At the ML-r2SCAN+rVV10 level, Ba5P2O2 in Fmmm shows a hole mass of 0.79 m_e.
At the ML-DFT (r2SCAN) level, Ca2ScTaN4 in Pmn21 shows a hole mass of 1.98 m_e.
At the ML-r2SCAN+rVV10 level, LuTlSe2 in R-3m shows a hole mass of 0.270 m_e.
According to ML-DFT (r2SCAN), Mo2CoAgO8 in P-3m1 has a hole mass of 8.7 m_e.
According to ML-HSE06 with spin-orbit coupling where it matters, averaged at 300 K, over all directions, CuErBaSe3 in P-3m1 has a mean hole mass in HSE06 of 0.65 mₑ.
At the ML-DFT (r2SCAN) level, ZnAl2SrGe2O9 in C2/c shows a hole mass of 4.9 m_e.
According to ML-r2SCAN+rVV10, C12H15NO6 in P21 has a hole mass of 10.9 m_e.
According to ML-r2SCAN+rVV10, Be2ZnSe3 in Fdd2 has a hole mass of 0.65 m_e.
According to ML-DFT (r2SCAN), Co2Na2GeO6 in Iba2 has a hole mass of 5.4 m_e.
At the ML-r2SCAN+rVV10 level, LiAgCeBr6 in P-31c shows a hole mass of 3.00 m_e.
At the ML-r2SCAN+rVV10 level, TaAgCl6 in R-3 shows a hole mass of 2.75 m_e.
At the ML-DFT (r2SCAN) level, KMnIrO6 in C2 shows a hole mass of 5.8 m_e.
According to ML-r2SCAN+rVV10, In2KRbCl8 in I-4 has a hole mass of 9.1 m_e.
At the ML-r2SCAN+rVV10 level, C18H26N4O12Zn in P-1 shows a hole mass of 11.2 m_e.
At the ML-r2SCAN+rVV10 level, In2SnI2Br2 in C2/m shows a hole mass of 0.47 m_e.
According to ML-r2SCAN+rVV10, B6H16FeN2O6P2 in P-1 has a hole mass of 42 m_e.
At the ML-r2SCAN+U level, Ni4GeO6 in Pmma shows a hole mass of 2.55 m_e.
At the ML-DFT (r2SCAN) level, Rb2Hg2(WO3)F4 in P21/m shows a hole mass of 2.20 m_e.
According to ML-DFT (r2SCAN), ReKNaH9 in Pnma has a hole mass of 7.6 m_e.
According to ML-r2SCAN+rVV10, C20H18N8NiS4 in P-1 has a hole mass of 9.2 m_e.
At the ML-DFT (r2SCAN) level, Zr2La2O5Te2 in P-1 shows a hole mass of 0.61 m_e.
According to ML-DFT (r2SCAN), CuKAsO4 in P21/m has a hole mass of 10.6 m_e.
According to ML-DFT (r2SCAN), Co3Mg13Te15Se in R3 has a hole mass of 2.89 m_e.
According to ML-r2SCAN+rVV10, SnHgCs2S4 in C2/c has a hole mass of 2.28 m_e.